Values estimated by a neural network for possibly hypothetical materials (not first-principles results)

Calculations on Zn2TeS [#115] with ML-r²SCAN yield a r2SCAN electronic dielectric constant of 6.73.

Calculations on CeNCl [P4/nmm] with ML-r²SCAN yield a r2SCAN electronic dielectric constant of 7.65.